Surrogate-model predictions

We ran ML-estimated r²SCAN on F migration by the interstitial mechanism in SiC in F-43m (3C, charge +1) and found that its migration barrier is 2.4 eV.